Surrogate-model predictions

I4/mmm ZrAl3(101) on P63/m Nb3Se4(10-10) by ML-r2SCAN+rVV10 → separation work 1.79 J/m^2
hexagonal CoSn(10-10) grown on cubic Cu(100) by ML-r2SCAN+rVV10 → separation work 2.95 J/m^2
Pm-3m ThRh3(111) on R-3c AlF3(0001) by ML-r2SCAN+rVV10 (remark: this method failed a lab check: work of separation) → separation work 1.3 J/m^2
tetragonal V5Si3(110) grown on orthorhombic AuSn4(010) by ML-r2SCAN+rVV10 → separation work 2.45 J/m^2
cubic Na(111) grown on rhombohedral LaAlO3(10-11) by ML-r2SCAN+rVV10 (remark: this method failed a lab check: work of separation) → separation work 0.81 J/m^2
orthorhombic FeAl3Si2(001) grown on tetragonal NbGa3(001) by ML-r2SCAN+rVV10 → separation work 3.03 J/m^2
tetragonal Nb5Si3(101) grown on hexagonal Pt2Ge(11-21) by ML-r2SCAN+rVV10 → separation work 4.05 J/m^2
Cmcm YGe3(010) on Pnma LaInO3(100) by ML-r2SCAN+rVV10 (remark: this method failed a lab check: work of separation) → separation work 2.34 J/m^2
Pm-3n Nb3Te(111) on Pm-3n Nb3Ge(111) by ML-r2SCAN+rVV10 → separation work 4.64 J/m^2
cubic Nb3Ge(111) grown on cubic VTc(111) by ML-r2SCAN+rVV10 → separation work 5.76 J/m^2
cubic Pb(100) grown on tetragonal AgTaF6(001) by ML-r2SCAN+rVV10 (remark: this method failed a lab check: work of separation) → separation work 0.69 J/m^2
trigonal SrGeTeO6(0001) grown on cubic CaF2(111) by ML-r2SCAN+rVV10 → separation work 0.32 J/m^2